Estimated by a model fitted to DFT

When Na substituting for Hf paired with an O atom at an interstitial site in monoclinic HfO2 is calculated with ML-estimated HSE06 (remark: shallow levels aren't counted), the E(-3/-5) − E_VBM is 3.2 eV.
We ran surrogate HSE06 on La on Zr's site next to Lu on Zr's site in ZrSiO4 [I41/amd] (remark: shallow levels aren't counted) and found that its -1/-2 level relative to the VBM is 0.83 eV.
When a complex of substitutional indium on the titanium sublattice and a copper atom at an interstitial site in anatase (TiO2) is calculated with ML-HSE06 (remark: shallow levels aren't counted), the ε(+3/+2) − E_V is 0.46 eV.
When substitutional Mg on the B site and one Ti atom in place of a host B atom on neighbouring sites in h-BN is calculated with ML-predicted HSE06 (remark: shallow levels aren't counted), the position of the -1/-2 level above the VBM is 5.33 eV.